# Surrogate-model predictions for materials that may not exist (not first-principles results)

ML-r2SCAN+rVV10 with HSE06 band edges gives the ZrSiTe/monolayer ZrS<sub>2</sub> junction (remark: this method failed a lab check) an electron barrier of 0.29 eV.

ML-r2SCAN+rVV10 with HSE06 band edges predicts that the NbC(100)/monolayer WS<sub>2</sub> junction (remark: this method failed a lab check) has an electron barrier of 0.23 eV.